Values estimated by a neural network for materials that may not exist (not calculations):

* Mg₈BeN₆ (space group Cmcm): ML-DFT-r2SCAN average longitudinal optical (LO) phonon energy 71.8 meV
* Cs₃VSe₄ (space group C2/c): ML-r²SCAN+rVV10 shifted to the HSE06 gap refractive index nc at 589 nm 2.58
* Hf₄TiO₄ (space group I4/m), neutral V_Hf defect, Hf-rich: ML-DFT-r2SCAN unrelaxed defect formation energy 3.21 eV
* Ag₂NbO₃ (space group P2₁/c): ML-DFT-r2SCAN volume 13.9 A^3/atom
* Ba₃ZnO₄ (space group I-4c2): ML-DFT-r2SCAN reflectance in the transparent region below the gap 0.116
* Ba2CaCrO6 (space group Fm-3m): ML-DFT-r2SCAN mean sound speed 3.79 km/s
* F-43m CdSe(110) on R-3m RbNdO2(10-14): ML-r²SCAN+rVV10 interface dipole potential step ΔV 1.78 eV
* Zn₃Zr₂O₇ (space group P2₁): ML-r²SCAN+rVV10 and r²SCAN hole Fröhlich coupling constant 4.4